These calculated values have been blurred a little, so none is exact

bulk 2H-MoS2, complex of Cl replacing a S atom and F on the S site by approximate HSE06 → binding energy (attraction positive) for Cl_S(0) + F_S(-1) → Cl_S–F_S(-1) 0.54 eV
monoclinic HfO2, nearest-neighbour configuration of substitutional C on the O site and Lu substituting for Hf by approximate HSE06 → equilibrium binding energy at mid-gap 0.86 eV
InGaZnO4 [P2/m], Al_Ga-O_i pair, an ordered alloy by approximate HSE06 → binding energy with the Fermi level at mid-gap 0.39 eV
α-BeO, B substituting for Be immediately neighbouring the H interstitial by approximate HSE06 → binding energy evaluated at mid-gap -0.11 eV
Si-I, Zn on Si's site next to interstitial Fe by approximate HSE06 (remark: at or just beyond a band edge in HSE06) → distance of the +1/0 level below the conduction band 1.02 eV
cubic ZnTe, interstitial H next to interstitial H by approximate HSE06 → binding energy (positive if they attract) (Fermi level at mid-gap) 2.58 eV
zinc-blende InP, N_P substitutional defect in the first coordination shell of the In monovacancy by approximate HSE06 (remark: N_P–v_In can rearrange into a lower defect) → -2/-3 transition level relative to the CBM (downward) 0.29 eV
HfZrO4 [Pc], C on O's site next to Ga on Hf's site, an ordered alloy by approximate HSE06 → energy gain upon C_O(-2) + Ga_Hf(-1) → C_O–Ga_Hf(-3) 0.46 eV
diamond, single Sn atom replacing C in the first coordination shell of the Ge_C substitutional defect by approximate HSE06 (remark: Ge_C–Sn_C(+1) may not be converged; Ge_C–Sn_C(0) may not be converged) → +1/0 ionization level above the VBM 1.18 eV
hexagonal La2O3 [P-3m1], N at a site normally held by O next to Zr at a site normally held by La by approximate HSE06 → transition level above valence band (0/-2) 4.8 eV
MgO [Fm-3m], N at a site normally held by O and substitutional Ti on the Mg site side by side by approximate HSE06 → energy released by the reaction N_O(-1) + Ti_Mg(0) → N_O–Ti_Mg(-1) 0.48 eV
wurtzite AlN [P63mc], scandium in place of one aluminum atom next to a missing nitrogen atom by approximate HSE06 → transition level for +3/+2 relative to the VBM 0.26 eV
bixbyite In2O3 [Ia-3], nearest-neighbor pair of an O atom at an interstitial site and Zr at an In site by approximate HSE06 → charge-neutral pair binding energy 0.66 eV
3C-SiC, N on C's site next to a vacancy of C by approximate HSE06 → energy gain upon N_C(+1) + v_C(+2) → N_C–v_C(+3) -0.46 eV
rutile GeO2, interstitial H and substitutional F on the O site side by side by approximate HSE06 → binding energy with the Fermi level at mid-gap -0.39 eV
zinc-blende GaSb [F-43m], hydrogen interstitial by approximate HSE06 (remark: the host may rearrange around H_i(-1)) → +1/-1 thermodynamic level below the CBM -0.41 eV